Machine-learning estimates, not calculations

[ML-predicted HSE06] α-Al2O3 (R-3c), N on O's site next to Nb on Al's site (remark: shallow levels aren't counted): (-/2-) level relative to the valence band maximum = 7.69 eV
[ML-estimated HSE06] magnesia, Mn_i-C_Mg pair: E_bind (isolated defects minus complex) for neutral defects = 3.15 eV